Q: What does ML-DFT-PBEsol give for Hf4Ti3Mn4Ga (P42/nnm, No. 134)?
A: The electrical resistivity at 300 K is 91 micro-ohm cm.

Task: estimate the ML-DFT-r2SCAN result for HfH2 on 3C-SiC(001).
Answer: energy per unit interface area 1.92 J m⁻²

Q: What does ML-DFT-r2SCAN give for Ti2Mn6Ga2PtRh5 (Pmm2, No. 25)?
A: The G is 74 GPa.

Task: estimate the ML-DFT-r2SCAN result for Mn2Co3Ni (R-3m).
Answer: free-carrier plasma frequency 4.60 eV

Task: estimate the ML-r2SCAN with hybrid band edges result for the a-B0.9Dy0.1O0.91N0.39/gallium nitride interface (remark: a learned potential made the glass; this method failed a lab check; 4f levels left out).
Answer: conduction-band offset ΔEc (B0.9Dy0.1O0.91N0.39 minus GaN) 3.75 eV

Q: What does ML-DFT-r2SCAN give for ZrNb5 (P4/mmm, No. 123)?
A: The G is 24.8 GPa.

Task: estimate the ML-r2SCAN and r2SCAN+rVV10 result for LaAsO3 (P21/m).
Answer: εs 21.7

Q: What does ML-r2SCAN+rVV10 give for PbUGe2S6 (R3, No. 146)?
A: The average electron effective mass is 16.6 m0.

Task: estimate the ML-r2SCAN+rVV10 with HSE06 band edges result for xenon tetrafluoride (11-1) [P21/c] on cadmium sulfide (110) [F-43m].
Answer: valence band offset of XeF4 with respect to CdS -1.97 eV

Task: estimate the ML-HSE06+SOC result for an InGaAs (12.5% In)/InGaP (81.25% In) heterostructure, (001) orientation, at the in-plane lattice constant of InP (remark: this method failed a lab check).
Answer: conduction band offset of In0.8125Ga0.1875P with respect to In0.125Ga0.875As 0.24 eV

Q: What does ML-r2SCAN+rVV10 give for Ba2SrBi2 (P-3m1) (at 300 K)?
A: The isotopically pure lattice thermal conductivity is 0.90 W/m·K.

Task: estimate the ML-DFT-r2SCAN result for SrNbSn3 (P63/mmc, No. 194).
Answer: free-carrier plasma frequency 2.69 eV